Within ML-r2SCAN with HSE06 band edges, a film of ReB2 on N-terminated diamond (110) (remark: this method failed a lab check) is found to have an n-type SBH of 2.42 eV.
Mg3TiMn2Al3Ir3 in Cm was studied in ML-r²SCAN, where its shear modulus G equals 68 GPa.
an In0.9375Al0.0625As/Hg0.125Zn0.25Cd0.3125Mg0.3125Se heterostructure grown on AlAs(001) was studied in ML-HSE06 + spin-orbit coupling (remark: this method failed a lab check), where its valence band offset E_v(In0.9375Al0.0625As) − E_v(Hg0.125Zn0.25Cd0.3125Mg0.3125Se) equals 1.09 eV.
Within ML-r2SCAN+rVV10 with HSE06 band edges, calcite-type NiCO3 (10-14) covered by LaOF (100) is found to have a valence band offset E_v(LaOF) − E_v(NiCO3) of 0.83 eV.
the Pb2SSe(0001) surface in R-3m was studied in ML-r2SCAN+rVV10, where its surface energy per unit area equals 0.46 J m-2.
Zn2TeS in P42/m was studied in ML-r²SCAN, where its estimated band gap equals 1.92 eV.
MgSb2Se2S2 in C2/m was studied in ML-r²SCAN, where its estimated band gap equals 1.35 eV.
Within ML-r2SCAN+rVV10, the HfRu (111)/tetragonal BaTiO3 (100) interface (remark: this method failed a lab check) is found to have a work of interfacial separation of 2.95 J m-2.